Predictions of a model fitted to DFT for materials that may not exist (not simulated directly)

With ML-r²SCAN+rVV10, we obtain for P4/mmm MnAl(101) on P21/m TaS3(10-1) (remark: this method failed a lab check) a work of separation of 1.1 J/m².
Calculations on V6Cr5Pt (space group Immm) with ML-DFT-r2SCAN yield a ħω_p of 4.2 eV.
With ML-r²SCAN+rVV10, we obtain for amorphous La54Sc24Hf22 oxide (remark: a learned potential made the glass) a mass per unit volume of 6.5 g/cm3.
With ML-HSE06 on a learned potential's paths, we obtain for La migration by the vacancy mechanism in La6SO12 (space group R-3) (charge: 3, path: the easiest) a diffusion energy barrier of 2.0 eV.